# Predictions of a model fitted to DFT for possibly hypothetical materials (not calculations)

Q: What does ML-DFT (r2SCAN) give for the Ni(Sr) alloy at 400 K?
A: The free energy change per solute atom on segregation from the bulk to grain boundaries is -2.20 eV.

Task: estimate the ML-DFT (r2SCAN) result for the hexagonal Mo3Ta5N(11-22) surface (No. 193).
Answer: work function 4.14 eV